# Learned estimates of DFT results for known or invented materials (not first-principles results)

Task: estimate the ML-HSE06 result for Ge10H22Br2N2 in C2/c.
Answer: predicted energy gap 3.92 eV

Q: What does ML-r2SCAN+rVV10 give for ordered Cs2TeSe1.5S0.5 in P1?
A: The formation energy per atom is -1.00 eV/atom.

Task: estimate the ML-HSE06+SOC result for CdxMg1−xTe (x = 0.5)/HgxMg1−xTe (x = 0.0625) grown on MgS0.125Se0.0625Te0.8125(001) (remark: this method failed a lab check).
Answer: Ec(second layer) - Ec(first layer) 0.33 eV

Q: What does ML-r2SCAN give for Pt3Rh on amorphous Al2O3 (remark: a learned potential made the glass)?
A: The work of separation W_sep without relaxation is 1.23 J m-2.